Estimates for ideal, clean interfaces

Crystal & Theory & Remark & Interfacial work of separation [J/m2] \\
\hline
CuTe(001) grown on ZnTe(110) & ML-r²SCAN+rVV10 & this method failed a lab check: work of separation & 0.18 \\